Approximate values from a learned model for known or invented materials (not first-principles results).

Pr0.5Ba0.5O0.76N0.33 on top of GaN | ML-r2SCAN with hybrid band edges (remark: a learned potential made the glass; this method failed a lab check; 4f levels left out) | conduction band offset (Pr0.5Ba0.5O0.76N0.33 relative to GaN) 0.13 eV
Sc0.7La0.3O1.09N0.27 on top of 4H-SiC | ML-r2SCAN with hybrid band edges (remark: a learned potential made the glass; this method failed a lab check) | conduction band offset (Sc0.7La0.3O1.09N0.27 relative to 4H-SiC) 0.19 eV